{"compound": "AlGaN (18.75% Al)/Mg₀.₁₈₇₅Cd₀.₂₅Zn₀.₅₆₂₅O on a (0001) In₀.₂₅Ga₀.₇₅N substrate", "method": "ML-HSE06+SOC", "remark": "this method failed a lab check", "conduction band discontinuity ΔEc (positive if higher in Mg₀.₁₈₇₅Cd₀.₂₅Zn₀.₅₆₂₅O) [eV]": -0.75}
{"compound": "SiGe (28.125% Ge)/SiGe (34.375% Ge) on a (001) Si₀.₄₃₇₅Ge₀.₅₆₂₅ substrate", "method": "ML-HSE06+SOC", "remark": "this method failed a lab check", "conduction band discontinuity ΔEc (positive if higher in Si₀.₆₅₆₂₅Ge₀.₃₄₃₇₅) [eV]": 0.06}
{"compound": "MgS/Hg₀.₀₆₂₅Zn₀.₉₃₇₅S₀.₆₈₇₅Te₀.₃₁₂₅ on a (110) Zn₀.₈₁₂₅Cd₀.₁₈₇₅S substrate", "method": "ML-HSE06+SOC", "remark": "this method failed a lab check", "conduction band discontinuity ΔEc (positive if higher in Hg₀.₀₆₂₅Zn₀.₉₃₇₅S₀.₆₈₇₅Te₀.₃₁₂₅) [eV]": -0.44}
{"compound": "GaAsSb (50% Sb)/GaAsP (43.75% P) on a (001) InP substrate", "method": "ML-HSE06+SOC", "remark": "this method failed a lab check", "conduction band discontinuity ΔEc (positive if higher in GaAs₀.₅₆₂₅P₀.₄₃₇₅) [eV]": -0.04}